Output of a DFT surrogate for materials that may not exist (not simulated directly)

Task: estimate the ML-r2SCAN+U result for the neutral V_Ni defect in GdNiO₃ (R3̄c, No. 167) (Ni-rich).
Answer: formation energy E_f 4.22 eV